To the reader: each result here is what a machine-learned model estimates the named functional would give, not a calculation or measurement. Some random noise has been added.

At the ML-predicted hybrid DFT (HSE06) level, the defect-defect binding energy for a defect pair in 1L-MoSe2 with substitutional silver on the Mo site next to one zirconium atom in place of a host Mo atom (remark: all defects neutral) is 1.02 eV.
At the ML-predicted hybrid DFT (HSE06) level, the complex binding energy for neutral pair from neutral constituents (isolated defects minus complex) for the complex formed by a Si atom occupying a Te lattice site and a S atom occupying a Te lattice site (SiTe–STe) in zinc-blende ZnTe is about -0.3 eV.
With the ML-predicted hybrid DFT (HSE06) functional, the pairing energy (neutral defects, > 0 is attractive) for vanadium on Ge's site next to interstitial H in diamond-cubic Ge (Fd-3m) works out to 1.5 eV.
Turning to a vacancy of Si next to Cr on Si's site in 4H-SiC (P63mc), the ML-predicted hybrid DFT (HSE06) pair binding energy (isolated defects minus complex) for neutral defects amounts to about 1.54 eV.
Next is the Al (111)/wurtzite-type AlN (10-10) boundary decorated with 11.3 boron atoms per square nanometre (remark: not checked against measurements), where ML-predicted DFT (r2SCAN) puts the work of adhesion (energy per area to part the interface into relaxed surfaces, leaving the impurity where the energy is lower) at about 2.5 J/m².
Based on ML-predicted DFT (r2SCAN), the bulk-to-interface segregation energy for substitutional sulfur on the Si site sitting between the Ti3Sb film and the SiGe (001) surface (remark: an idealized interface) is estimated at -3.4 eV.
Method: ML-predicted DFT (r2SCAN); property: relaxed interfacial work of separation; structure: N-terminated ε-Fe2N-type Ta2N (11-21) coated with Ca (111), with 1.75 ML of boron at the boundary (remark: not checked against measurements); value: 1.7 J/m².
The ML-predicted r2SCAN+rVV10 result for the relaxed film-substrate work of separation of Mg (0001) deposited over titanium impurities at 1.1e15 cm⁻² on B-terminated aluminium diboride-type MgB2 (0001) (remark: this method has passed no lab check, and failed one on pairs that react) is about 2.8 J/m².
ML-predicted DFT (r2SCAN) segregation energy (dopant energy at the best interface site minus that inside the semiconductor) for an interface between VRh3 (relaxed from COD 1523066) and Si (111) containing an extra iron atom between lattice sites (remark: an idealized interface): -1.85 eV.
ML-predicted hybrid DFT (HSE06) | the 1NN complex of carbon occupying one Mo site with an added scandium atom on top of the layer in 1L-MoS2 (remark: all defects neutral) | pairwise binding energy | 5.1 eV
In ML-predicted DFT (r2SCAN), the impurity-modified work of separation associated with Bi (0001) in contact with B-terminated aluminium diboride-type HfB2 (0001) across an interface containing fluorine at an areal density of 2.7 nm^-2 (remark: not checked against measurements) is 0.6 J/m².
In ML-predicted DFT (r2SCAN), the segregation energy associated with the C_i defect at the plane of contact between ZrNi3 and Si (001) (remark: an idealized interface) is about -2.47 eV.
Using ML-predicted hybrid DFT (HSE06), we find that the binding energy (neutral pair from neutral constituents, positive = bound) for a Pd–Pt defect pair ($\mathrm{Pd_{i}}$–$\mathrm{Pt_{i}}$) in diamond-cubic Ge is 1.28 eV.
Question: For the first-neighbour pair formed by niobium occupying one W site and a single tungsten adatom in 1L-WS2, what is the neutral complex binding energy in ML-predicted hybrid DFT (HSE06)? Answer: 1.2 eV.
In this work, the segregation energy (negative when the best interface site is more stable than a site inside the semiconductor) for an extra iron atom between lattice sites at the interface between Hf and Ge (110) (remark: an idealized interface) at the ML-predicted DFT (r2SCAN) level is -2.5 eV.
Density functional theory with ML-predicted hybrid DFT (HSE06) puts the binding energy E_b (neutral pair from neutral constituents, energy released on pairing) for the Cr_{Be}-Cl_{i} associate in bromellite (beryllium monoxide) at 5.6 eV.
For a defect pair of a substitutional carbon dopant and a substitutional tungsten dopant (C(Ge)–W(Ge)) in Ge, the binding energy for neutral pair from neutral constituents (positive = bound) expected from ML-predicted hybrid DFT (HSE06) is 0.8 eV.
